| compound | space group | method | result |
|---|---|---|---|
| orthorhombic Y5Th10Co5C19 | Pmmn | ML-r2SCAN | interband contribution to ε2 at 2 eV 13.8 |
| Tb2O(SeO3)2 | P42/ncm | ML-r2SCAN and HSE06 | C12 73 GPa |